Estimated by a model fitted to DFT

Calculations on the 1NN complex of B on the C sublattice with Mn substituting for Si in 4H-SiC with estimated HSE06 (remark: shallow levels aren't counted) yield a ε(0/-1) above the valence band maximum of 1.84 eV. Calculations on C on O's site next to Cd on Hf's site in polar orthorhombic HfO2 with ML-predicted HSE06 yield a binding energy associated with C_O(+4) + Cd_Hf(-2) → C_O–Cd_Hf(+2) of 3.02 eV.